Estimated by a model fitted to DFT

{"compound": "film of hexagonal Hf(10-10) on tetragonal PtS(001)", "method": "ML-estimated r²SCAN+rVV10", "remark": "this method failed a lab check: work of separation", "interfacial work of separation [J m⁻²]": 4}
{"compound": "film of orthorhombic ZrGe₂(010) on monoclinic TiS₃(101)", "method": "ML-estimated r²SCAN+rVV10", "remark": "this method failed a lab check: work of separation", "interfacial work of separation [J m⁻²]": 2}